Estimated by a model fitted to DFT

| Compound | Functional | Remark | Work per unit area to separate the interface into two free surfaces [J m-2] |
|---|---|---|---|
| Ge (100) (Fd-3m) covered by CaF₂ (111) (Fm-3m) | estimated r2SCAN+rVV10 | - | 0.35 |
| P4/mcc NbTe4(110) on F-43m LiZnN(110) | estimated r2SCAN+rVV10 | this method failed a lab check: work of separation | 0.72 |
| ScAl₃ (110) (Pm-3m) covered by TaN (10-10) (P-6m2) | estimated r2SCAN+rVV10 | - | 2.63 |
| Pt₂Si (100) (I4/mmm) covered by Hf₂S (0001) (P6₃/mmc) | estimated r2SCAN+rVV10 | - | 4.47 |